None of the values below was calculated or measured; each is a machine-learned estimate of what the named method would yield. Some random noise has been added.

Surrogate HSE06 binding energy of the added interstitial for the defect in germanium made by adding interstitial Co to the Bi4V complex (remark: all defects neutral): about 0.85 eV.
For a defect pair in SiGe, ordered as zinc blende (the real alloy is random) with substitutional S on the Ge site next to interstitial Fe, we find the surrogate HSE06 neutral-pair binding energy (positive when the pair is more stable than its separate neutral parts) to be 1.6 eV.
According to surrogate HSE06, the neutral-interstitial binding energy for the complex formed when the Ag interstitial joins a single Mg3V defect in germanium equals 2.6 eV.
What does surrogate HSE06 give for the attachment energy (one extra neutral interstitial joining a neutral cluster, positive if bound) of an extra Hf atom between lattice sites added to the vacancy-dopant cluster Sb3V in Ge (Fd-3m)? 2.2 eV.
At the surrogate HSE06 level, the pair dissociation energy (energy needed to split the neutral pair into isolated neutral defects) for substitutional Ni paired with one Cr atom in an interstitial position at nearest-neighbour distance in germanium is about 1.8 eV.
The neutral-state binding energy for a defect pair in Ge (Fd-3m) with vanadium at an interstitial site next to the Re_Ge substitutional defect, according to surrogate HSE06, is 2.7 eV.
Evaluating the defect-pair binding energy (all species neutral, positive for attraction) for a complex of the Zn_i defect and substitutional Si on the Ge site at nearest-neighbour separation in Ge with surrogate HSE06 gives 0.16 eV.
With exchange and correlation described by surrogate HSE06, the neutral-pair binding energy for a single W atom replacing Ge directly beside the Ag_Ge substitutional defect in Ge (Fd-3m) is 0.56 eV.
System: the complex formed when an interstitial Zr atom joins a vacant site bordered by two In in substitutional positions in silicon; functional: surrogate HSE06; neutral-interstitial binding energy: about 2.1 eV.
The surrogate HSE06 prediction for the pairwise binding energy of a single Ti atom replacing Si next to the Zn-on-Si substitution in silicon (remark: all defects neutral) is 1.2 eV.
For a pair of adjacent defects in germanium comprising substitutional Pd and the Ge vacancy (remark: all defects neutral), the defect-pair binding energy at the surrogate HSE06 level of theory is 1.8 eV.
